Learned estimates of DFT results (not calculations).

Calculations on SnLaTe in R-3m with ML-r2SCAN+rVV10 yield a bulk modulus B0 of 38.8 GPa. With ML-r2SCAN, we obtain for NbTcB3 in Cmcm a rigidity modulus of 204 GPa. Calculations on BiSc2AlTe5 in P-1 with ML-r2SCAN+rVV10 yield an average electron effective mass of 0.64 m_0. Calculations on GaN(000-1) with a CuAl2 overlayer with ML-r2SCAN yield an interface energy of -0.55 J/m².